# Output of a DFT surrogate for real and hypothetical materials (not first-principles results)

## C30H36B2O4 in P-1, (1-10) surface, from the bulk band edges
ML-r²SCAN+rVV10 results
ionization energy: 5.07 eV

## Ra2Y2O5 (001) surface in C2/m, from the bulk band edges
ML-r²SCAN results
ionization energy: 2.73 eV

## GaSbSe (110) surface in Pbam, from the bulk band edges
ML-r²SCAN results
ionization energy: 5.22 eV

## Nd2CuAlO6 (010) surface in P2_1/c, from the bulk band edges
ML-HSE06 results
remark: 4f levels left out
ionization energy: 7.41 eV

## Cs2S5 (001) surface in P2_12_12_1, from the bulk band edges
ML-r²SCAN+rVV10 results
ionization energy: 4.22 eV

## Cs2Ra15Sb10H4 (001) surface in P2_1, from the bulk band edges
ML-r²SCAN+rVV10 results
ionization energy: 2.30 eV

## CaLu2HfSe6 (10-3) surface in C2, from the bulk band edges
ML-HSE06 results
ionization energy: 5.85 eV

## La3BeTiS7 (10-10) surface in P6_3, from the bulk band edges
ML-HSE06 results
ionization energy: 4.36 eV

## cotunnite-type ThO2 (111) surface, from the bulk band edges
ML-r²SCAN results
ionization energy: 6.15 eV

## SrZrV2O8 (10-12) surface in P-3m1, from the bulk band edges
ML-HSE06 results
ionization energy: 8.55 eV

## CoAs2O6 (2-1-11) surface in P-31m, from the bulk band edges
ML-HSE06 results
ionization energy: 8.60 eV

## BaAgMgF6 (001) surface in C2/m, from the bulk band edges
ML-HSE06 results
ionization energy: 7.46 eV

## VH4BPO4F (210) surface in P2_13, from the bulk band edges
ML-HSE06 results
ionization energy: 7.00 eV

## Li3CeSb2 (0001) surface in P-3m1, from the bulk band edges
ML-r²SCAN+rVV10 results
ionization energy: 2.88 eV

## Al2SbAs (103) surface in I-42d, from the bulk band edges
ML-HSE06 results
ionization energy: 5.45 eV

## V4PdPb7O8F20 (1-11) surface in P-1, from the bulk band edges
ML-r²SCAN results
ionization energy: 6.68 eV